Predictions of a model fitted to DFT for materials that may not exist:

Calculations on β-Al0.75In0.25GaO3/β-Al0.75Ga1.25O3 on β-Al0.5Ga1.5O3(−201) with an ML model of a dielectric-dependent hybrid + SOC (remark: this method failed a lab check) yield a VBM of β-Al0.75In0.25GaO3 relative to β-Al0.75Ga1.25O3 of 0.21 eV.
With ML-r²SCAN, we obtain for the interface between CaRu and a-HfO2, with 2 O/nm² at the interface (remark: a learned potential made the glass; this method failed a lab check) a Φ_m,eff of 3.38 eV.
Calculations on Rb4In3PrS8 [Cc] (carriers: holes) with ML-HSE06 with spin-orbit coupling where it matters, averaged at 300 K, over all directions yield a ⟨m_h*⟩ (HSE06) of 2.74 mₑ.
Calculations on Cl12 Hf1 Se2 [I4122] with ML-r²SCAN+rVV10 yield a predicted E_g of 3.02 eV.
Calculations on P18 Rb5 Ti12 [P2/m] with ML-r²SCAN yield an incompressibility of 55 GPa.
Calculations on amorphous Y0.8Ta0.2O1.24P0.31 on Si3Ge with ML-r²SCAN with hybrid band edges (remark: a learned potential made the glass; this method failed a lab check) yield a conduction band offset (barrier for electrons) of 1.56 eV.
With ML-r²SCAN+rVV10 with HSE06 band edges, we obtain for Fm-3m TiN(100) on Fm-3m Cs2GeF6(110) (remark: this method failed a lab check) an electron barrier height of 0.89 eV.
Calculations on a (0001)-oriented Au1 N3 Y4 surface [P63/mmc] with ML-r²SCAN yield an E_surf of 1.29 J m⁻².
Calculations on the junction between In0.0625Ga0.9375As0.6875P0.3125 and AlAsSb (31.25% Sb), coherently strained to (001)-oriented InP with ML-HSE06 + SOC (remark: this method failed a lab check) yield a CBM of AlAs0.6875Sb0.3125 relative to In0.0625Ga0.9375As0.6875P0.3125 of 0.44 eV.
Calculations on the junction between In0.625Al0.25Ga0.125P and In0.125Al0.1875Ga0.6875As, coherently strained to (001)-oriented AlSb with ML-HSE06 + SOC (remark: this method failed a lab check) yield a VBM of In0.625Al0.25Ga0.125P relative to In0.125Al0.1875Ga0.6875As of -0.42 eV.
With ML-HSE06 + SOC, we obtain for the junction between In0.3125Ga0.6875As0.6875P0.3125 and AlAs, coherently strained to (001)-oriented GaSb (remark: this method failed a lab check) a VBM of In0.3125Ga0.6875As0.6875P0.3125 relative to AlAs of 0.39 eV.
Calculations on LaPd3 on GaN(10-10) with ML-r²SCAN with HSE06 band edges (remark: this method failed a lab check) yield an electron barrier height of 1.10 eV.
With ML-r²SCAN, we obtain for amorphous SiO2/HfO2 with an oxide layer of 75% Pr and 25% Ca (remark: a learned potential made the glass; this method failed a lab check; the HfO2 is largely crystalline) a shift in threshold voltage of -0.716 V.
Calculations on Pt3In deposited on BeTe(001) with ML-r²SCAN yield a specific interface energy γ_i of 0.49 J m⁻².
Calculations on Co1 Lu3 [Pnma] with ML-GGA-PBEsol yield an electron-phonon resistivity at 300 K of 143 μΩ-cm.
With ML-r²SCAN, we obtain for Au2 Pd8 S1 [P-1] a plasma energy ħω_p of 3.30 eV.
Calculations on Ca7Co8Ag7OF43 [P21] with ML-r²SCAN+U yield a m_h* of 18.2 mₑ.
With ML-r²SCAN, we obtain for a dilute Cu solute in Ir [P63/mmc] an E_sol relative to the pure solute element of 0.42 eV.
With ML-r²SCAN, we obtain for a-Si–Al–Ba–O–N (17.2 at.% Si, 16.8 at.% Al, 6 at.% Ba, 48.6 at.% O and 11.4 at.% N) (remark: a learned potential made the glass) a static dielectric constant ε_0 of 8.3.
With ML-HSE06 + SOC, we obtain for the junction between In0.25Ga0.75As0.75Sb0.25 and In0.1875Ga0.8125As0.5625Sb0.4375, coherently strained to (001)-oriented InP (remark: this method failed a lab check) a CBM of In0.1875Ga0.8125As0.5625Sb0.4375 relative to In0.25Ga0.75As0.75Sb0.25 of 0.17 eV.
With ML-HSE06 + SOC, we obtain for In0.8125Al0.0625Ga0.125As/Zn0.5625Mg0.4375Se on InP(001) (remark: this method failed a lab check) a CBM of Zn0.5625Mg0.4375Se relative to In0.8125Al0.0625Ga0.125As of 0.84 eV.
With ML-r²SCAN, we obtain for W2B on O-terminated diamond(001) a specific interface energy γ_i of -1.01 J m⁻².
With ML-r²SCAN+rVV10 with HSE06 band edges, we obtain for Sc2O3(110) with a Be(0001) overlayer an electron barrier height of 2.02 eV.
Calculations on Ba migration by the interstitial mechanism in Ba2ZnO3 [Immm] (charge: 2, path: the easiest) with ML-r²SCAN on a learned potential's paths yield an E_m of 0.75 eV.